Properties predicted by machine learning for known or invented materials (not calculations).

Formula, Method, Remark, Valence band offset ΔEv (positive if lower in the substrate) [eV]
SrGeO3(10-1)/hexagonal BN(0001) interface, ML-r²SCAN+rVV10 with HSE06 band edges, -, -1.76
Cu2WS4(001)/MgAl2O4(100) interface, ML-r²SCAN+rVV10 with HSE06 band edges, -, 2.29
"Fm-3m SrTe(100) on F-43m SiGe(110), fit 2", ML-r²SCAN+rVV10 with HSE06 band edges, -, -1.02
cubic ZnS(110)/NaI(100) interface, ML-r²SCAN+rVV10 with HSE06 band edges, -, -0.04
Pnna GeAsSe(001) on Ia-3 AgSbF6(110), ML-r²SCAN+rVV10 with HSE06 band edges, -, 1.70
BaZrN2(001)/RbHoS2(0001) interface, ML-r²SCAN+rVV10 with HSE06 band edges, 4f levels left out, 0.43
"orthorhombic perovskite BaTiO3(010)/BaCu2Se2(101) interface, coincidence cell 2", ML-r²SCAN+rVV10 with HSE06 band edges, -, -2.93
RhF3(01-12)/MgNb2O6(100) interface, ML-r²SCAN+rVV10 with HSE06 band edges, -, -0.23